A fitted model's guesses for materials that may not exist (not simulated directly):

## RbCu₃Al₄O₈ (101̄7) surface (R3̄m), from the bulk band edges
ML-r²SCAN results
ionization potential: 3.89 eV

## Re(0001)/rutile-structured SnO₂(100)
ML-r²SCAN+rVV10 results
remark: this method failed a lab check
work of separation: 2.53 J/m²

## Be(0001)/Al-ended 211 MAX-structured V₂AlC(0001)
ML-r²SCAN+rVV10 results
remark: this method failed a lab check
work of separation: 2.81 J/m²

## Cu₂NiSe₄ (P4̄3m)
ML-r²SCAN results
shear modulus: 16.9 GPa

## Co(101̄0)/single-layer GeSe
ML-r²SCAN+rVV10 results
unrelaxed work of separation: 3.07 J/m²

## In₄Ca₃O₉ (Cm)
ML-r²SCAN0 results
static permittivity: 14.6

## Pd₃Sn₂S₂ (011̄5) surface (R3̄m)
ML-r²SCAN results
surface energy: 0.58 J/m²

## Al2GaP4Ru3 (C2)
ML-r²SCAN+rVV10 results
estimated band gap: 0.00 eV

## 44.5In₂O₃–37.3Ga₂O₃–18.2WO₃ glass (mol%)
ML-r²SCAN+rVV10 results
remark: a learned potential made the glass
Young's modulus: 102 GPa

## Mg₂FeGe₂ (C2/m)
ML-r²SCAN results
plasma frequency: 2.14 eV

## Y2CuB2 (Cmmm), neutral Cu vacancy, Cu-rich
ML-r²SCAN results
defect formation energy: 0.95 eV

## Sc₆C₂I₁₁ (P1̄)
ML-r²SCAN+rVV10 results
bulk modulus: 21.8 GPa

## Ti₂TaN (P6₃/mmc)
ML-GGA-PBEsol results
estimated band gap: 0.00 eV

## Rb₂Pd₃Se₄ (001) surface (Fmmm)
ML-r²SCAN results
ionization potential: 3.72 eV

## GaK₃In₂I₆ (C2/m)
ML-r²SCAN+rVV10 results
energy of formation: -1.05 eV per atom

## rhombohedral LaWN₃ (112̄0) surface, from the bulk band edges
ML-r²SCAN results
ionization potential: 5.49 eV